compound; symmetry; functional; result
Pb-doped Ru at 600 K; -; ML-r2SCAN meta-GGA; Gibbs energy of GB segregation -1.0 eV
BaSe6Ta2; C2221; ML-r2SCANh; estimated energy gap 1.2 eV
AlGaP2S6Te2; P-1; ML-HSE06 hybrid DFT; optical dielectric constant 5.4
MgTi3N; Pm-3m; ML-r2SCAN meta-GGA; electron-phonon resistivity at 300 K 40 micro-ohm cm
NiO8SbSr4; P21/c; ML-r2SCAN+U; shear elastic modulus 59 GPa
Co6MoNb (010) surface; Pmm2; ML-r2SCAN meta-GGA; work function 4.5 eV
C15Mg6Sc6U; R-3; ML-r2SCAN meta-GGA; electronic part of the relative permittivity at the r²SCAN level 12
CuZn(110)/zirconia(210) (polar orthorhombic hafnia structure) interface; -; ML-r2SCAN+rVV10 with HSE06 band edges; barrier height Φ_Bn 2.0 eV